formula	symmetry	system	functional	remark	result
Fm-3m LaH2(110) on Fm-3m CaS(100)	-	-	ML-r2SCAN+rVV10 with HSE06 band edges	this method failed a lab check	φBn 0.31 eV
Al₃Ni₇	No. 12	(001) slab	ML-DFT-PBEsol	-	work function Φ 4.72 eV
C₁₈H₃₂SrN₆O₈	No. 5	-	ML-r2SCAN+rVV10	-	valence-band hole effective mass 10.0 m0
Al₆PbPd₂	No. 140	-	ML-DFT-r2SCAN	-	estimated energy band gap 0.00 eV